# A fitted model's guesses for materials that may not exist (not first-principles results)

With ML-r2SCAN+rVV10, we obtain for amorphous Ge53As11S36 (remark: a learned potential made the glass) a ρ of 4.1 g/cm^3.
Calculations on amorphous Si0.9Ta0.06Al0.04O1.34N0.447 with an ML model of a learned potential yield a ρ of 2.9 g/cm^3.
Calculations on Sn3Ra2Ba4O9 (P2_1/c) with ML-hybrid DFT (HSE06) yield an electronic dielectric constant of 4.4.
Calculations on a Hf3Ca gate electrode on ZrO2 with ML-DFT (r2SCAN) (remark: a learned potential made the glass) yield a W_sep (unrelaxed) of 3.5 J/m2.